Machine-learning estimates, not calculations

We ran ML-estimated HSE06 on one Y atom in place of a host C atom next to Li at an interstitial site in 4H-SiC (remark: shallow levels aren't counted) and found that its CBM-referenced depth of ε(+2/+1) is 2.19 eV. When Si substituting for Hf with the Be-on-Hf substitution as its nearest neighbour in polar orthorhombic HfO2 is calculated with ML-estimated HSE06 (remark: shallow levels aren't counted), the charge transition level (+1/0) below the conduction band minimum is 5.14 eV. We ran ML-predicted HSE06 on Ga on Si's site next to interstitial O in beta-Si3N4 (P63/m) (remark: shallow levels aren't counted) and found that its E_C − ε(0/-1) is 4.82 eV.